Output of a DFT surrogate for real and hypothetical materials (not calculations):

We ran ML-r2SCAN meta-GGA on Er2CoP (Amm2, no. 38) (remark: 4f moments left out) and found that its log moment slope with log volume is 1.60. When AuSn8 (I4/mmm) is calculated with ML-r2SCAN meta-GGA, the interband ε2 (0.5 eV) is 175. When Ca4Hf6Zr3Fe6As12Pd8 (Fmm2, no. 42) is calculated with ML-r2SCAN meta-GGA, the longitudinal sound speed is 4.76 km/s. We ran ML-r2SCAN meta-GGA on NaSn2As3 (Cc) and found that its density is 4.57 g/cm³.